Please note that all values here are machine-learned estimates of the indicated method's results, not actual calculations or measurements. Some random noise has been added.

Next is substitutional As on the Si site located at the Si(111)/IrGe boundary (remark: an idealized interface), where ML-estimated r2SCAN puts the dopant segregation energy (best interface site relative to the semiconductor interior, negative if the interface is preferred) at -0.4 eV.
Checked the ML-estimated HSE06 incremental binding energy (separate cluster and interstitial minus the combined complex, all neutral) for the Ru_i defect bound to a cluster of four Mg substituted next to a vacancy in germanium and got about 2.3 eV.
The ML-estimated HSE06 number for the binding energy (cost of moving the two defects far apart, all species neutral) of a complex of Hf occupying one Si site and vanadium occupying one Si site at nearest-neighbour separation in SiGe, ordered as zinc blende (the real alloy is random) is 0.42 eV.
Using ML-estimated HSE06, we find that the pair binding energy (energy of the isolated neutral defects minus that of the neutral pair) for the nearest-neighbour pair of the Cd-on-Ga substitution and a single Sc interstitial in InGaZnO4 is 3.3 eV.
Estimated segregation energy per atom (most stable interface position minus a position inside the semiconductor) for an extra Sc atom between lattice sites at the interface of Ge(001) with an overlayer of amorphous PrYO3 (remark: an idealized interface; a learned potential made the glass) (ML-estimated r2SCAN): about -4.0 eV.
Using ML-estimated r2SCAN, we find that the relaxed work of adhesion for Ni(001) deposited over C at 2/3 monolayer coverage on TiO2-ended cubic perovskite-type BaTiO3(001) (remark: not checked against measurements) is 0.7 J/m².
When Nb3Ir (relaxed from COD 4124664) on Si(111) with a single Te atom replacing Si at the interface (remark: an idealized interface) is treated with ML-estimated r2SCAN, the dopant segregation energy (positive if the dopant prefers the semiconductor interior to every interface site) is about -1.4 eV.
With ML-estimated HSE06, the neutral complex binding energy for the 1NN complex of an extra S atom on the monolayer with an adsorbed Co atom in monolayer MoS2 is about 2.68 eV.
Our ML-estimated r2SCAN estimate of the segregation energy (minimum dopant energy over interface sites minus its energy within the semiconductor) for substitutional Al at the plane of contact between Ir (fcc) and Si(110) (remark: an idealized interface) is -1.55 eV.
In the case of TiN(001) in contact with rutile-type TiO2(100) across an interface containing 2.5 atoms of F per square nanometre (remark: this method failed a lab check: a work of adhesion's change between two substrates), the relaxed separation work (lower of the values for leaving the impurity on the film or on the substrate) from ML-estimated r2SCAN+rVV10 is about 1.30 J/m².
Within ML-estimated HSE06, the binding energy (drop in energy from two distant neutral defects to one neutral pair) for P substituting for Ge next to Re on the Si sublattice in SiGe, ordered as zinc blende (the real alloy is random) comes to 2.1 eV.
In this work, the binding energy (drop in energy from two distant neutral defects to one neutral pair) for the Pt-on-Ti substitution adjacent to Ag substituting for Ti in TiO2 (P42/mnm) at the ML-estimated HSE06 level is about 0.4 eV.
As for Ge on the Si sublattice sitting between the Ta2Si (CuAl2 type) film and the Si(001) surface (remark: an idealized interface), the bulk-to-interface segregation energy with ML-estimated r2SCAN comes out at 0.0 eV.
In ML-estimated r2SCAN, the segregation energy (negative when the best interface site is more stable than a site inside the semiconductor) associated with Sb substituting for Si at the SiGe(001) face beneath a layer of amorphous Si0.6Ca0.4O1.16N0.29 (remark: an idealized interface; a learned potential made the glass) is -0.04 eV.
